# Approximate values from a learned model (not simulated directly)

ML-DFT (r2SCAN) gives the (21-30) face of Al1 Mg6 N9 Sc4 (P63/mmc, hexagonal) (from the bulk band edges) an ionization potential (IP) of 3.64 eV.
ML-hybrid DFT (HSE06) predicts that the (001) surface of CuZn2BiS4 (I-42m) (from the bulk band edges) has an ionization potential (IP) of 5.46 eV.
ML-hybrid DFT (HSE06) predicts that the (101) surface of GdMnAsO (P4/nmm) (from the bulk band edges) has an ionization potential (IP) of 4.02 eV.
ML-DFT (r2SCAN) predicts that the (11-20) face of Cu1 Nd3 Se7 Sn1 (P63, hexagonal) (from the bulk band edges) (remark: 4f levels left out) has an ionization potential (IP) of 4.46 eV.
ML-hybrid DFT (HSE06) gives the (001) face of C15H10N2S (P-1, triclinic) (from the bulk band edges) an ionization potential (IP) of 5.60 eV.
ML-r2SCAN+rVV10 predicts that the (01-12) face of Mg3 Se1 Te2 (R-3m, rhombohedral) (from the bulk band edges) has an ionization potential (IP) of 5.38 eV.
ML-hybrid DFT (HSE06) gives the (331) surface of LiInSi (F-43m) (from the bulk band edges) an ionization potential (IP) of 3.87 eV.
ML-hybrid DFT (HSE06) predicts that the (001) face of Ca1 F6 Nb1 (C2, monoclinic) (from the bulk band edges) has an ionization potential (IP) of 6.10 eV.
ML-hybrid DFT (HSE06) gives the (10-10) face of Cd1 O1 S1 Zn1 (P6422, hexagonal) (from the bulk band edges) an ionization potential (IP) of 6.33 eV.
ML-hybrid DFT (HSE06) gives the (10-14) face of Be1 Hg2 P2 S5 Te3 (R-3c, rhombohedral) (from the bulk band edges) an ionization potential (IP) of 6.02 eV.
ML-DFT (r2SCAN) gives the (001) face of As2 Ga1 Li1 Sr1 (P-1, triclinic) (from the bulk band edges) an ionization potential (IP) of 3.70 eV.
ML-DFT (r2SCAN) predicts that the (0001) face of CaSiO3 (calcium metasilicate) (R-3, rhombohedral) (from the bulk band edges) has an ionization potential (IP) of 3.58 eV.
ML-DFT (r2SCAN) predicts that the (11-20) face of Dy1 O6 Sb1 Sn1 (P312, trigonal) (from the bulk band edges) (remark: 4f levels left out) has an ionization potential (IP) of 7.99 eV.
ML-DFT (r2SCAN) predicts that the (010) face of Ga2 Ge1 O7 Si1 (P21/c, monoclinic) (from the bulk band edges) has an ionization potential (IP) of 8.25 eV.
ML-hybrid DFT (HSE06) predicts that the (110) face of Ni1 O5 Si2 (C2/c, monoclinic) (from the bulk band edges) has an ionization potential (IP) of 8.57 eV.
ML-DFT (r2SCAN) gives the (001) face of orthorhombic perovskite yttrium scandate (from the bulk band edges) an ionization potential (IP) of 5.99 eV.
ML-hybrid DFT (HSE06) gives the (011) surface of InPSeS3 (P1) (from the bulk band edges) an ionization potential (IP) of 6.87 eV.
ML-hybrid DFT (HSE06) predicts that the (312) face of F4 Fr1 Rh1 (Cc, monoclinic) (from the bulk band edges) has an ionization potential (IP) of 6.91 eV.
ML-r2SCAN+rVV10 gives the (001) surface of Al2Ge4O11 (P-1) (from the bulk band edges) an ionization potential (IP) of 7.62 eV.
ML-DFT (r2SCAN) predicts that the (10-1) face of BaNb2O6 (barium metaniobate) (C2/m, monoclinic) (from the bulk band edges) has an ionization potential (IP) of 7.07 eV.
ML-DFT (r2SCAN) gives the (02-3) face of Cr1 Na4 O5 (P1, triclinic) (from the bulk band edges) an ionization potential (IP) of 4.43 eV.
ML-DFT (r2SCAN) gives the (100) face of C19H15BiO4S (P-1, triclinic) (from the bulk band edges) an ionization potential (IP) of 5.49 eV.
ML-hybrid DFT (HSE06) gives the (0001) surface of Ca3Nb2SiO10 (P321) (from the bulk band edges) an ionization potential (IP) of 6.70 eV.
ML-hybrid DFT (HSE06) gives the (0001) face of B6 Cd1 Hf1 O18 Sr6 (R-3, rhombohedral) (from the bulk band edges) an ionization potential (IP) of 6.60 eV.
ML-hybrid DFT (HSE06) gives the (100) face of Dy3Ga5O12 (dysprosium gallium garnet) (Ia-3d, cubic) (from the bulk band edges) (remark: 4f levels left out) an ionization potential (IP) of 7.90 eV.
ML-hybrid DFT (HSE06) predicts that the (012) surface of Ca2MnNbO6 (P-1) (from the bulk band edges) has an ionization potential (IP) of 6.13 eV.
ML-r2SCAN+rVV10 gives the (111) face of I2 Si1 Sr3 (Fddd, orthorhombic) (from the bulk band edges) an ionization potential (IP) of 2.81 eV.
ML-DFT (r2SCAN) predicts that the (110) face of N3 Sr3 V1 (Cmcm, orthorhombic) (from the bulk band edges) has an ionization potential (IP) of 2.20 eV.
ML-hybrid DFT (HSE06) gives the (210) face of ordered In1.5Al0.5S3 (I41/amd, tetragonal) (from the bulk band edges) an ionization potential (IP) of 6.98 eV.
ML-hybrid DFT (HSE06) predicts that the (100) face of B1 Mo1 O6 Y1 (P21, monoclinic) (from the bulk band edges) has an ionization potential (IP) of 9.47 eV.
ML-r2SCAN+rVV10 predicts that the (100) face of Cs1 P2 Se7 Y1 (P21/c, monoclinic) (from the bulk band edges) has an ionization potential (IP) of 5.22 eV.
ML-hybrid DFT (HSE06) gives the (30-1) face of C7H3NaN2O6 (C2/m, monoclinic) (from the bulk band edges) an ionization potential (IP) of 7.17 eV.